Estimated by a model fitted to DFT

With estimated r2SCAN+rVV10, we obtain for Ti₃O (101̄1) with a Ti₂AlN (0001) overlayer a work of separation of 3.85 J/m².
Calculations on KHoS₂ (0001) with an Au (100) overlayer with estimated r2SCAN+rVV10 (remark: this method failed a lab check: work of separation) yield a work of separation of 0.39 J/m².
With estimated r2SCAN+rVV10, we obtain for KLaO₂ (101̄4) with an YRh₂ (110) overlayer (remark: this method failed a lab check: work of separation) a work of separation of 1.39 J/m².
Calculations on Ti-terminated CaTiO₃ (010) covered by Ta (110) with estimated r2SCAN+rVV10 (remark: this method failed a lab check: a work of adhesion's change between two substrates) yield a work of separation of 2.65 J/m².
Calculations on RbCl (110) with a TiSi (001) overlayer with estimated r2SCAN+rVV10 (remark: this method failed a lab check: work of separation) yield a work of separation of 0.7 J/m².
With estimated r2SCAN+rVV10, we obtain for Fm-3m ScSb(100) on Pm-3m CoAl(110) a work of separation of 2.11 J/m².
Calculations on Ti₃O (0001) with a Cu₃Ge (100) overlayer with estimated r2SCAN+rVV10 yield a work of separation of 3.78 J/m².
With estimated r2SCAN+rVV10, we obtain for LuMg (100) with a rock-salt NbN (100) overlayer a work of separation of 2.46 J/m².
With estimated r2SCAN+rVV10, we obtain for P21/m Pt6Si5(001) on Im-3m Mo(110) a work of separation of 4.44 J/m².
Calculations on Fm-3m NaI(100) on I-4 BAsO4(100) with estimated r2SCAN+rVV10 yield a work of separation of 0.24 J/m².
With estimated r2SCAN+rVV10, we obtain for Fm-3m TaN(100) on R-3m Ba3V2O8(01-12) (remark: this method failed a lab check: work of separation) a work of separation of 1.16 J/m².
With estimated r2SCAN+rVV10, we obtain for TaAs₂ (201̄) with a HfGe₂ (010) overlayer a work of separation of 2.31 J/m².
Calculations on Ba₂CaWO₆ (101) with a ZnGa₂O₄ (111) overlayer with estimated r2SCAN+rVV10 yield a work of separation of 2.95 J/m².
Calculations on C2/m TaSb2(20-1) on I41/amd ZrSiO4(110) with estimated r2SCAN+rVV10 (remark: this method failed a lab check: work of separation) yield a work of separation of 0.34 J/m².
Calculations on Ru₂Si (100) with a ScSe (100) overlayer with estimated r2SCAN+rVV10 yield a work of separation of 3.13 J/m².
With estimated r2SCAN+rVV10, we obtain for BiSe₂ (100) with an Al (111) overlayer (remark: this method failed a lab check: work of separation) a work of separation of 1.14 J/m².
Calculations on NiSi (111) covered by Ca (111) with estimated r2SCAN+rVV10 (remark: this method has passed no lab check, and failed one on pairs that react) yield a work of separation of 2.52 J/m².
With estimated r2SCAN+rVV10, we obtain for Pnma TiSi(001) on P63/mmc CuS(0001) a work of separation of 2.46 J/m².
With estimated r2SCAN+rVV10, we obtain for KBr (100) with a hexagonal BN (0001) overlayer a work of separation of 0.25 J/m².
With estimated r2SCAN+rVV10, we obtain for TaB (010) with a TaSi₂ (101̄0) overlayer a work of separation of 4.69 J/m².
Calculations on CaIr₂P₂ (101̄0) with a ScNi₂ (100) overlayer with estimated r2SCAN+rVV10 (remark: this method failed a lab check: work of separation) yield a work of separation of 3.27 J/m².
Calculations on Co₃O₄ (100) with a MgAl₂O₄ (100) overlayer with estimated r2SCAN+rVV10 yield a work of separation of 5.03 J/m².
With estimated r2SCAN+rVV10, we obtain for Fm-3m Co2FeAl(110) on Fm-3m Ir(111) a work of separation of 5.11 J/m².
Calculations on BaWO₄ (101) covered by CuPd (110) with estimated r2SCAN+rVV10 (remark: this method failed a lab check: a work of adhesion's change between two substrates) yield a work of separation of 0.64 J/m².